Rough figures, taken from calculations and perturbed at random

approximate HSE06 gives Lu substituting for Hf paired with Ti on the Hf site in m-HfO2 a pair binding energy (Lu_Hf(-1) + Ti_Hf(0) → Lu_Hf–Ti_Hf(-1)) of 0.01 eV.
approximate HSE06 predicts that As on N's site next to B on Ga's site in wurtzite GaN in P63mc has a ε(+1/0) − E_V of 0.83 eV.